Estimates, from a fitted model

For each compound: ML-estimated band gap [eV]; ML-estimated highest phonon frequency ω_max [cm⁻¹]
SrCeAgS3, 2.1, 277
ordered In3Ag3Sb2Se7.5S1.5, 1.5, 289
K2Cd(GeSe3)2, 2.2, 315
Ca2VO4F, 3.9, 904
In0.64Ga0.36P, 1.8, 359
Cl0.7F0.3, 3.4, 667
MgMn0.75Si0.25O3, 2.3, 803
CaNiSeO, 1.1, 562
MgMn0.5Sc1.5O4, 3.4, 656
LiCu2.75Mo0.25TiSe4, 1.6, 400
Li3Cr3P6Ir2O25, 2.2, 1209
RuS4N4F3, 2.1, 1375
CoO9P3, 3.9, 1317
In2Pb2O7, 2.1, 673
InCr2S4F, 1.4, 420
Ag3SBr0.78I0.22, 1.1, 287
Ga1.91Cu0.09Se2.8, 2.0, 290
Na4Mg(SnSe3)2, 2.0, 272
Gd2CaCO6, 5.9, 1246
KAl0.26Sb0.74Te2, 0.77, 273
Sr2.97Ca0.03N0.92O0.06Sb, 1.2, 293
MgO0.96S0.04, 7.3, 479
R-3 Co0.38Ni0.62TiO3, 2.2, 730
RbEuTe2, 1.2, 132